Machine-learning estimates, not calculations

Be on Hf's site next to Sr on Hf's site in monoclinic HfO2 (space group P21/c) was studied in ML-predicted HSE06 hybrid DFT, where its binding energy (positive if they attract) (Be_Hf(+1) + Sr_Hf(0) → Be_Hf–Sr_Hf(+1)) equals 1.95 eV. Within estimated HSE06 hybrid DFT, the Be–N complex (Be_Ga–N_i) in wurtzite gallium nitride (space group P63mc) (remark: shallow levels aren't counted) is found to have a transition level below conduction band (0/-1) of 0.55 eV. The Lu–Y complex (Lu_In–Y_Ga) in monoclinic IGZO (InGaZnO4) (space group P2/m) (alloy with ordered site occupancy) was studied in ML-predicted HSE06 hybrid DFT, where its binding energy (positive if they attract) (Lu_In(0) + Y_Ga(+1) → Lu_In–Y_Ga(+1)) equals 0.12 eV. The La–vacancy complex (La_Zr–V_Hf) in monoclinic HZO (HfZrO4) (space group Pc) (alloy with ordered site occupancy) was studied in ML-predicted HSE06 hybrid DFT (remark: shallow levels aren't counted), where its transition level above valence band (+1/0) equals 0.79 eV. Within ML-HSE06 hybrid DFT, the As–As complex (As_Al–As_O) in sapphire (alumina) (remark: shallow levels aren't counted) is found to have a transition level above valence band (-1/-3) of 6.61 eV. Within ML-estimated r2SCAN meta-GGA, W migration by the interstitial mechanism in GeO2 (space group P3121) (α-quartz, charge +6) is found to have a migration barrier of 1.67 eV. Cl on Te's site next to Ti on Cd's site in zinc-blende CdTe (space group F-43m) was studied in surrogate HSE06 hybrid DFT (remark: shallow levels aren't counted), where its transition level above valence band (+3/+1) equals 0.31 eV. Lu hopping between interstitial positions in tetragonal titanium dioxide (TiO2) (space group P42/mnm) (rutile, charge state +3) was studied in ML-r2SCAN meta-GGA, where its migration barrier equals 1.57 eV.